Approximate values from a learned model for known or invented materials:

Na3Sn2P4 (space group P21/c) | ML-r2SCAN meta-GGA | binding energy of the hole polaron 32 meV
Au2UPuN4 (space group #162) | ML-r2SCAN meta-GGA | spin polarisation at the Fermi level 98 %